ML-r2SCAN predicts that the (0001) surface of YAg2Zn9 (R-3m) has a surface formation energy of 1.1 J/m2. ML-r2SCAN predicts that the (100) surface of V3P (Pm-3n) has a surface formation energy of 2.7 J/m2. ML-r2SCAN+rVV10 gives the (001) surface of ScZn2Ge (P4/mmm) a surface formation energy of 1.5 J/m2. ML-r2SCAN+rVV10 gives the (21-37) surface of Rb4NaCe3S8 (R-3m) a surface formation energy of 0.5 J/m2. ML-r2SCAN gives the (01-13) surface of InSc15As16 (P3m1) a surface formation energy of 0.9 J/m2. ML-r2SCAN+rVV10 predicts that the (201) surface of Te2CSe (Cm) has a surface formation energy of 0.2 J/m2. ML-r2SCAN predicts that the (001) surface of Sc8AlC4 (I4/m) has a surface formation energy of 1.3 J/m2. ML-r2SCAN+rVV10 predicts that the (011) surface of Cs3Rb3Y6Hf2S16 (P-1) has a surface formation energy of 0.5 J/m2.